Calculated results with some random noise added

Crystal; Symmetry; System; Functional; Remark; Result
cubic CaF2; -; F-H pair (F_i–H_i); approximate HSE06; -; transition level above valence band (+1/0) 0.39 eV
WSe2; P63/mmc; Ni migration by the interstitial mechanism, bulk 2H, charge 0; approximate r²SCAN; -; migration barrier (within the (0 0 1) plane) 0.81 eV
ZnTe; F-43m; K migration by the interstitial mechanism, zinc-blende, charge +1; approximate HSE06; The lowest form's or the saddle's largest moves, in the smaller cell and then in HSE06, add up to over 0.8 Å, so HSE06's value is less sure; migration barrier (in all three dimensions) 0.89 eV
beta-Ga2O3; C2/m; Fe on Ga's site next to In on Ga's site; approximate HSE06; -; transition level above valence band (+1/0) 0.47 eV
4H-SiC; -; P-vacancy pair (PC–VSi); approximate HSE06; P_C–v_Si can rearrange into a lower defect; transition level above valence band (-2/-3) 2.84 eV
hafnium zirconium oxide (HfZrO4); Pc; La-Ti pair (LaZr–TiHf), an ordered alloy; approximate HSE06; -; binding energy (positive if they attract) (La_Zr(-1) + Ti_Hf(0) → La_Zr–Ti_Hf(-1)) 0.36 eV
hexagonal GaN; -; Al-Li pair (AlGa–LiGa); approximate HSE06; -; binding energy (positive if they attract) (Fermi level at the valence band's top) 0.04 eV
monoclinic HfO2; -; Lu-Sc pair (LuHf–ScHf); approximate HSE06; -; transition level above valence band (0/-2) 0.74 eV
monoclinic ZrO2; P21/c; Cl-Ta pair (ClO–TaZr); approximate HSE06; -; transition level above valence band (+1/0) 4.69 eV
zinc-blende SiGe; F-43m; vacancy of Ge next to a vacancy of Si, an ordered alloy; approximate HSE06; v_Ge–v_Si can rearrange into a lower defect; transition level above valence band (-2/-3) 1.21 eV
rhombohedral LaAlO3; -; Si-Sr pair (SiAl–SrLa); approximate HSE06; -; binding energy (positive if they attract) (between neutral defects) 5.33 eV
CuAu-type InGaAs2; -; missing Ga atom (VGa), an ordered alloy; approximate HSE06; v_Ga can rearrange into a lower defect; transition level above valence band (-1/-2) 0.3 eV
α-Al2O3; R-3c; Ca on Al's site next to interstitial Cu; approximate HSE06; -; transition level above valence band (+1/0) 2.82 eV
hexagonal La2O3; P-3m1; Si on La's site next to Sr on La's site; approximate HSE06; -; transition level above valence band (0/-2) 5.22 eV
rutile SnO2; P42/mnm; In on Sn's site next to Nb on Sn's site; approximate HSE06; -; transition level below conduction band (+1/0) 2.64 eV
diamond cubic Si; Fd-3m; Bi-C pair (BiSi–CSi); approximate HSE06; -; transition level above valence band (+1/0) 0.89 eV